Q: What does ML-r2SCAN give for Nb2AuMg (I4/mmm)?
A: The stiffness matrix element C11 is 166 GPa.

Task: estimate the ML-r2SCAN result for Ta5Rh (C2/m).
Answer: stiffness matrix element C11 331 GPa